The numbers that follow are not calculations or measurements: all are machine-learned estimates of what the specified method would give. Some random noise has been added.

For Na on Ce's site next to Pd on Ce's site in ceria (CeO2) (Fm-3m), the binding energy for neutral defects (positive if bound) expected from ML-predicted HSE is -0.2 eV.
Estimated binding energy (neutral pair relative to its separate neutral parts, positive if bound) for a pair of adjacent defects in 1L-WS2 comprising one molybdenum atom in place of a host W atom and a vacant W site (ML-predicted HSE): 0.29 eV.
The complex binding energy (isolated defects minus complex) for neutral pair from neutral constituents that ML-predicted HSE assigns to the Cl–Pd complex (Cl(O)–Pd(Hf)) in zircon-type HfSiO4 is 6.6 eV.
The entry for the nickel interstitial adjacent to the chlorine interstitial in zircon-type ZrSiO₄ records the ML-predicted HSE pair binding energy (positive = bound) for neutral defects as 5.1 eV.
Going by ML-predicted HSE, the E_bind (positive means attraction) for neutral defects for a C_Zr-B_i pair in zircon (ZrSiO4) should be about 5.1 eV.
The ML-predicted HSE binding energy E_b for neutral pair from neutral constituents (energy released on pairing) for a calcium substitutional on silicon next to a calcium substitutional on silicon in quartz (SiO2) (P3_221, no. 154) is about 3.2 eV.
As for the vacancy-Bi pair (VIn–BiGa) in CuAu-I ordered In0.5Ga0.5As (#115, ordered alloy structure), the binding energy (positive if they attract) (between neutral defects) with ML-predicted HSE comes out at about 1.8 eV.
For the binding energy (positive if they attract) (between neutral defects) for a Li–S defect pair (Li_{Ga}–S_{As}) in gallium arsenide, the ML-predicted HSE value is 2.3 eV.
